These calculated values have been blurred a little, so none is exact.

For the H interstitial neighboring F incorporated on the O sublattice in antiferrodistortive O3SrTi (remark: sensitive to the host's soft mode; the perfect host can distort, which the reference lacks), we find the approximate HSE06 E_bind (neutral defects, > 0 is attractive) to be 0.28 eV.
When Mg incorporated on the Ga sublattice neighboring Mg incorporated on the Ga sublattice in cubic AsGa is treated with approximate HSE06, the E_bind (neutral defects, > 0 is attractive) is about -0.10 eV.
The approximate HSE06 number for the E_bind (neutral defects, > 0 is attractive) of the H interstitial neighboring Mn incorporated on the Ga sublattice in hexagonal GaN is 2.50 eV.
As for Si on C's site next to Ti on Si's site in 4H-SiC (P63mc), the E_bind (neutral defects, > 0 is attractive) with approximate HSE06 comes out at 0.6 eV.
Modelling N incorporated on the O sublattice neighboring C incorporated on the O sublattice in monoclinic HfO2 (remark: a level of C_O–N_O may be missing) with approximate HSE06, one finds that the E_bind (neutral defects, > 0 is attractive) is about 2.79 eV.
For a S vacancy neighboring Cl incorporated on the S sublattice in 2H-MoS2 (P6_3/mmc, hexagonal), approximate HSE06 gives the E_bind (neutral defects, > 0 is attractive) as about 1.03 eV.
